According to ML-r2SCAN, quasi-harmonic to first order, Zn3BeGe2O8 (R3) has a direction-averaged linear expansion coefficient αL(300 K) computed with the r2SCAN functional of 2.4 ppm/K.